Estimated by a model fitted to DFT

Q: What does ML-DFT-HSE06 give for the complex formed by lanthanum replacing hafnium and lithium replacing hafnium in o-hafnium dioxide in Pca21?
A: The pairing energy for La_Hf⁰ + Li_Hf¹⁺ ⇌ (La_Hf–Li_Hf)¹⁺ (positive means attraction) is 1.31 eV.

Q: What does ML-DFT-HSE06 give for Zn_i diffusion in α-quartz silicon dioxide (charge state +1)?
A: The migration barrier is 0.14 eV.

Task: estimate the ML-predicted DFT-HSE06 result for the complex formed by silicon replacing oxygen and a nickel interstitial in hexagonal germanium oxide (remark: shallow levels aren't counted).
Answer: trap level E_t − E_v (1+/0) 2.96 eV

Q: What does ML-estimated DFT-HSE06 give for Al on Mo's site next to Ta on Mo's site in 2H-MoS2 in P63/mmc (remark: shallow levels aren't counted)?
A: The trap level E_t − E_v (2-/3-) is 0.94 eV.

Task: estimate the estimated DFT-HSE06 result for the complex formed by gallium replacing aluminum and a lanthanum-site vacancy in rhombohedral lanthanum aluminum oxide.
Answer: pairing energy for Fermi energy at the valence band edge (positive means attraction) 0.07 eV

Task: estimate the ML-predicted DFT-HSE06 result for the complex formed by a carbon interstitial and a vanadium interstitial in Si (elemental silicon).
Answer: pairing energy for neutral defects (positive means attraction) 2.29 eV

Task: estimate the surrogate DFT-HSE06 result for the complex formed by arsenic replacing nitrogen and a manganese interstitial in AlN (aluminium nitride).
Answer: pairing energy for As_N⁰ + Mn_i⁰ ⇌ (As_N–Mn_i)⁰ (positive means attraction) 0.34 eV

Task: estimate the estimated DFT-HSE06 result for the complex formed by germanium replacing boron and lithium replacing boron in h-boron nitride in P63/mmc (remark: shallow levels aren't counted).
Answer: trap level E_t − E_v (1+/0) 1.31 eV

Q: What does ML-predicted DFT-HSE06 give for the complex formed by aluminum replacing lanthanum and carbon replacing lanthanum in A-type lanthanum(III) oxide (remark: shallow levels aren't counted)?
A: The trap depth E_c − E_t (5+/4+) is 5.18 eV.

Q: What does ML-predicted DFT-HSE06 give for O on Si's site next to Ti on Si's site in 4H-SiC in P63mc?
A: The pairing energy for O_Si²⁺ + Ti_Si⁰ ⇌ (O_Si–Ti_Si)²⁺ (positive means attraction) is 0.42 eV.

Q: What does ML-predicted DFT-HSE06 give for the complex formed by beryllium replacing gallium and a vanadium interstitial in monoclinic gallia (remark: shallow levels aren't counted)?
A: The trap level E_t − E_v (1+/0) is 3.76 eV.

Q: What does ML-DFT-HSE06 give for the complex formed by indium replacing zirconium and tungsten replacing zirconium in baddeleyite (zirconium oxide) (remark: shallow levels aren't counted)?
A: The trap level E_t − E_v (0/1-) is 3.74 eV.

Q: What does ML-DFT-HSE06 give for the complex formed by magnesium replacing zirconium and an oxygen-site vacancy in ordered Hf0.5Zr0.5O2 in Pc (an ordered alloy) (remark: shallow levels aren't counted)?
A: The trap level E_t − E_v (2+/0) is 1.04 eV.

Q: What does ML-estimated DFT-HSE06 give for Na on B's site next to interstitial H in cubic BAs in F-43m (remark: shallow levels aren't counted)?
A: The trap level E_t − E_v (0/1-) is 0.6 eV.

Q: What does surrogate DFT-HSE06 give for the complex formed by substitutional boron and a fluorine interstitial in Ge (germanium) (remark: shallow levels aren't counted)?
A: The trap level E_t − E_v (0/2-) is 0.58 eV.

Q: What does ML-DFT-HSE06 give for the complex formed by rhenium replacing aluminum and a lithium interstitial in theta-aluminium oxide?
A: The pairing energy for Fermi energy at mid-gap (positive means attraction) is -0.52 eV.